Surrogate-model predictions

According to ML-HSE06, a nearest-neighbor pair of a Zn_Ge substitution and an As atom occupying a Ge site in germanium has a binding energy evaluated at the conduction band's bottom of 0.87 eV.
At the surrogate HSE06 level, a nearest-neighbor pair of antimony at an aluminum site and lutetium substituting for aluminum in θ-Al2O3 shows a binding energy of the pair in charge state -2 of 0.58 eV.
According to estimated HSE06, a nearest-neighbor pair of Se in place of one As atom and Lu in place of one Ga atom in ZB GaAs has a neutral binding energy of 0.18 eV.
According to estimated HSE06, substitutional As on the Si sublattice paired with a Be atom occupying a Hf site in hafnon (HfSiO4) has a binding energy (positive if they attract) (between neutral defects) of 4.95 eV.